Machine-learning estimates, not calculations

tetragonal CuInSe2(110) with a tetragonal LaCuOS(102) overlayer; ML-r2SCAN+rVV10; work of interfacial separation 0.82 J m-2
hexagonal Pt2Si3(0001) with a hexagonal Tm(10-11) overlayer; ML-r2SCAN+rVV10; work of interfacial separation 3.77 J m-2
hexagonal BaNiO3(11-20) with a cubic HfC(100) overlayer; ML-r2SCAN+rVV10 (remark: this method failed a lab check: work of separation); work of interfacial separation 1.62 J m-2
orthorhombic SrCaGe(100) with a TiSi2(111) [Fddd] overlayer; ML-r2SCAN+rVV10 (remark: this method failed a lab check: work of separation); work of interfacial separation 1.29 J m-2
Fm-3m HoS(100) on I41/a CaZnF4(001); ML-r2SCAN+rVV10 (remark: this method failed a lab check: work of separation); work of interfacial separation 1.53 J m-2
tetragonal Hf2Si(101) with a B1 TbTe(100) overlayer; ML-r2SCAN+rVV10; work of interfacial separation 1.61 J m-2
cubic ZrO2(110) with a cubic YN(100) overlayer; ML-r2SCAN+rVV10; work of interfacial separation 2.35 J m-2
tetragonal CdSnP2(110) with an orthorhombic ZrGeTe4(010) overlayer; ML-r2SCAN+rVV10; work of interfacial separation 0.3 J m-2